Estimates for ideal, clean interfaces

Crystal	Functional	Remark	Work of separation [J/m²]
film of IrGe(001) on Ir3Si4(100)	estimated r2SCAN+rVV10	-	3.81
P4/nmm TaMoN(001) on F-43m TmNiSb(110)	estimated r2SCAN+rVV10	this method failed a lab check: work of separation	1.76
film of MnAl(001) on ZrAl3(001)	estimated r2SCAN+rVV10	-	4.02
film of MnAs(10-10) on ErAuSn(110)	estimated r2SCAN+rVV10	this method failed a lab check: work of separation	1.81
R-3 BaSnF6(11-20) on I-42d CuGaS2(101)	estimated r2SCAN+rVV10	-	0.34
film of Li(111) on β-Co(111)	estimated r2SCAN+rVV10	-	2.15
film of Cu(111) on NiGe(001)	estimated r2SCAN+rVV10	-	2.67
film of Ni3B(010) on NiSi(011)	estimated r2SCAN+rVV10	-	4.33
film of NbIr3(100) on NbSi2(10-10)	estimated r2SCAN+rVV10	-	5.16
film of CuMnAs(100) on OsSb2(110)	estimated r2SCAN+rVV10	this method failed a lab check: work of separation	1.38
P63/mmc AuSn(0001) on Pm-3m YB6(111)	estimated r2SCAN+rVV10	-	1.56
film of YAg(110) on ThCl4(101)	estimated r2SCAN+rVV10	this method failed a lab check: work of separation	0.81
film of Cu(100) on CdAs2O6(10-12)	estimated r2SCAN+rVV10	this method failed a lab check: work of separation	1.48
film of InTe(100) on CaTi2O4(001)	estimated r2SCAN+rVV10	-	1.31
film of Mg(0001) on orthorhombic BiVO4(010)	estimated r2SCAN+rVV10	this method failed a lab check: work of separation	1.4
film of ThN(111) on Nb3Pt(100)	estimated r2SCAN+rVV10	-	3.51
film of Co2FeAl(110) on WC(10-10)	estimated r2SCAN+rVV10	-	4.66
P4/mmm MnPt(001) on C2/c NdB3O6(10-1)	estimated r2SCAN+rVV10	this method failed a lab check: work of separation	1.09
film of BaO(100) on Ba2NF(10-14)	estimated r2SCAN+rVV10	-	1.05
film of LaRh2(100) on BaTe(100)	estimated r2SCAN+rVV10	this method failed a lab check: work of separation	1.18
P63/mmc Cd(0001) on R-3m KNdTe2(10-11)	estimated r2SCAN+rVV10	this method failed a lab check: work of separation	0.35
I4/mmm SrGa4(103) on Pm-3m Na3OCl(110)	estimated r2SCAN+rVV10	this method failed a lab check: work of separation	0.74
Fm-3m ScAs(100) on I4/mcm Ta2B(101)	estimated r2SCAN+rVV10	-	2.82
film of NiSb(0001) on NiGe(101)	estimated r2SCAN+rVV10	-	3.22